Machine-learning estimates, not calculations

With estimated HSE, we obtain for N at the O position complexed with interstitial Co in IGZO (InGaZnO$_4$) in #10 (alloy with ordered site occupancy) an association energy (positive = bound) for n-type limit, E$_F$ = E$_c$ of 0.73 eV.